Surrogate-model predictions

B-ended MoB2(0001) (rhombohedral MoB2 type)–Pd(001) interface
functional: ML-predicted r2SCAN+rVV10
remark: this method has passed no lab check, and failed one on pairs that react
separation work: 4.1 J/m²

Fm-3m Ir(100) on I4/mcm TiSb2(101)
functional: ML-predicted r2SCAN+rVV10
ideal work of separation (W_sep): 4.2 J/m²

P63/mmc Zr(10-10) with a P63/mmc Ru(10-11) overlayer
functional: ML-predicted r2SCAN+rVV10
ideal work of separation (W_sep): 5.2 J/m²

P213 RhSi(110) with a P63/mmc Ho(10-11) overlayer
functional: ML-predicted r2SCAN+rVV10
ideal work of separation (W_sep): 3.6 J/m²

R-3 MgPdF6(01-12) with a C2/c Nb2O5(100) overlayer
functional: ML-predicted r2SCAN+rVV10
ideal work of separation (W_sep): 0.6 J/m²

P4/mcc TaTe4(100) with an Im-3m Nb(110) overlayer
functional: ML-predicted r2SCAN+rVV10
ideal work of separation (W_sep): 1.8 J/m²

P63/mmc Ti2InN(0001) on Pm-3m HoHg(111)
functional: ML-predicted r2SCAN+rVV10
ideal work of separation (W_sep): 3.2 J/m²

P-3m1 CaCd2As2(0001) with a F-43m BN(111)A overlayer
functional: ML-predicted r2SCAN+rVV10
ideal work of separation (W_sep): 1.1 J/m²